Q: What does ML-HSE06, on the structure from r2SCAN+U give for SrFe$_2$S$_4$O$_{12}$ [No. 10]?
A: The electronic permittivity is 3.3.

Q: What does ML-r2SCANh give for ZrMgN$_2$ [No. 42]?
A: The electronic permittivity is 7.1.

Task: estimate the ML-hybrid DFT (HSE06) result for La$_4$Sb$_4$IrWO$_{18}$ [No. 71].
Answer: electronic permittivity 5.4

Q: What does ML-DFT (r2SCAN) give for Sc$_4$SeS$_5$ [No. 74]?
A: The electronic permittivity by r2SCAN is 7.3.